Estimates for ideal, clean interfaces

R-3 La4Ti3O12(10-14) on I41/a BaWO4(001) | ML-estimated r2SCAN+rVV10 | interface separation energy 0.93 J m-2
I4/mcm TiSb2(112) on Fm-3m Mg2Sn(111) | ML-estimated r2SCAN+rVV10 (remark: this method failed a lab check: work of separation) | interface separation energy 0.91 J m-2
antifluorite Mg$_2$Si(111) with a C15 HfMo$_2$(100) overlayer | ML-estimated r2SCAN+rVV10 (remark: this method failed a lab check: work of separation) | interface separation energy 2.93 J m-2
tetragonal ZnSnAs$_2$(110) with a fcc Al(100) overlayer | ML-estimated r2SCAN+rVV10 (remark: this method failed a lab check: work of separation) | interface separation energy 1.13 J m-2